Estimated by a model fitted to DFT

## polar orthorhombic HfO2, Mg on the Hf site next to Mo on the Hf site
estimated HSE06 results
binding energy (positive if they attract) (Mg_Hf(-2) + Mo_Hf(0) → Mg_Hf–Mo_Hf(-2)): 0.09 eV

## α-Al2O3, nearest-neighbour pair of an extra H atom between lattice sites and substitutional Sr on the Al site
estimated HSE06 results
energy released by the reaction Sr_Al(0) + H_i(+1) → Sr_Al–H_i(+1): 0.66 eV

## 3C-SiC (F-43m), Al atom occupying a C site next to a Mn interstitial
ML-HSE06 results
binding energy associated with Al_C(0) + Mn_i(+1) → Al_C–Mn_i(+1): 1.72 eV